Crystal & Theory & Remark & ΔE$_{f}$ [eV atom⁻¹] \\
\hline
amorphous Al$_{16.6}$Ta$_{13.8}$Lu$_{4.1}$O$_{65.5}$ & ML-r2SCAN+rVV10 & a learned potential made the glass & -3.19 \\
amorphous zirconium-silicon-boron-phosphorus (62 at.% Zr, 4 at.% Si, 24 at.% B and 10 at.% P) & ML-r²SCAN & a learned potential made the glass & -0.53 \\
amorphous Si87Co13 oxide & ML-r2SCAN+rVV10 & a learned potential made the glass & -2.87 \\
amorphous Hf$_{22.6}$La$_{12.2}$Sc$_{8.7}$O$_{16.4}$N$_{40.1}$ & ML-r2SCAN+rVV10 & a learned potential made the glass & -2.30 \\
amorphous Al$_{34.9}$La$_{3.2}$Hf$_{1.6}$O$_{60.3}$ & ML-r2SCAN+rVV10 & a learned potential made the glass & -3.30 \\
amorphous Al72B19Ca9 oxide & ML-r2SCAN+rVV10 & a learned potential made the glass & -3.12 \\
amorphous Cu51Hf26N14Zr9 at 2.765 g/cm³ & ML-r2SCAN+rVV10 & a learned potential made the glass & -0.33 \\
amorphous Hf71Ta22Si7 oxide & ML-r2SCAN+rVV10 & a learned potential made the glass & -3.51 \\
amorphous Si$_{22.2}$Al$_{8.5}$Zr$_{6.3}$O$_{49.1}$N$_{13.8}$ & ML-r2SCAN+rVV10 & a learned potential made the glass & -2.64 \\
amorphous Si$_{35.3}$Hf$_{3.9}$O$_{25.5}$N$_{35.3}$ & ML-r2SCAN+rVV10 & a learned potential made the glass & -1.84 \\
amorphous Hf$_{26.6}$Mg$_{6.1}$Y$_{3.2}$O$_{64.1}$ & ML-r2SCAN+rVV10 & a learned potential made the glass & -3.65 \\
amorphous Co65Mg13La11Sr11 oxide & ML-r2SCAN+rVV10 & a learned potential made the glass & -2.23 \\
amorphous Sn36Zn23Hf21In20 oxide & ML-r2SCAN+rVV10 & a learned potential made the glass & -2.18 \\
amorphous silicon-selenium (8 at.% Si and 92 at.% Se) & ML-r2SCAN+rVV10 & a learned potential made the glass & -0.02 \\
amorphous germanium-arsenic-tellurium (53 at.% Ge, 6 at.% As and 41 at.% Te) & ML-r2SCAN+rVV10 & a learned potential made the glass & 0.10 \\
amorphous Ge$_{13.6}$Ta$_{10.7}$Sn$_{7.3}$O$_{68.5}$ & ML-r2SCAN+rVV10 & a learned potential made the glass & -2.17 \\
amorphous Si56B24Al20 oxynitride with 64% N & ML-r2SCAN+rVV10 & a learned potential made the glass & -1.67 \\
amorphous germanium-selenium-sulfur (15 at.% Ge, 42 at.% Se and 43 at.% S) & ML-r2SCAN+rVV10 & a learned potential made the glass & -0.06 \\
amorphous ITZO (Zn:In:Sn = 68:19:13) & ML-r2SCAN+rVV10 & a learned potential made the glass & -1.63 \\
amorphous Zn57W33Ga5Ge5 oxide & ML-r2SCAN+rVV10 & a learned potential made the glass & -1.94 \\
amorphous arsenic-tellurium-selenium (26 at.% As, 51 at.% Te and 23 at.% Se) & ML-r2SCAN+rVV10 & a learned potential made the glass & 0.07 \\
amorphous iron-silicon (21 at.% Fe and 79 at.% Si, 2.645 g/cc) & ML-r2SCAN+rVV10 & a learned potential made the glass & 0.15 \\
amorphous (Al$_{0.94}$La$_{0.06}$)$_{2}$O$_{3}$ & ML-r2SCAN+rVV10 & a learned potential made the glass & -3.27 \\
amorphous Sn46Ga23Al19In12 oxide & ML-r2SCAN+rVV10 & a learned potential made the glass & -2.05 \\
amorphous germanium-arsenic-boron (23 at.% Ge, 35 at.% As and 42 at.% B) & ML-r2SCAN+rVV10 & a learned potential made the glass & 0.08 \\
amorphous SiB$_{3.8}$C$_{15.2}$ (2.836 g/cc) & ML-r2SCAN+rVV10 & a learned potential made the glass & 0.53 \\
amorphous Ta39Ti34Al16Nb11 oxide & ML-r2SCAN+rVV10 & a learned potential made the glass & -3.11 \\
amorphous nickel-copper (84 at.% Ni and 16 at.% Cu, 2.488 g/cc) & ML-r2SCAN+rVV10 & a learned potential made the glass & 0.26 \\
amorphous Si$_{31.5}$Sr$_{8.4}$O$_{37.2}$N$_{22.8}$ & ML-r2SCAN+rVV10 & a learned potential made the glass & -2.29 \\
amorphous Ge25Sb17Se34In24 & ML-r2SCAN+rVV10 & a learned potential made the glass & -0.19 \\
amorphous In51W35Sn14 oxide & ML-r2SCAN+rVV10 & a learned potential made the glass & -1.99 \\
amorphous B$_{19.8}$Ti$_{12.6}$P$_{3.6}$O$_{64}$ & ML-r2SCAN+rVV10 & a learned potential made the glass & -2.77 \\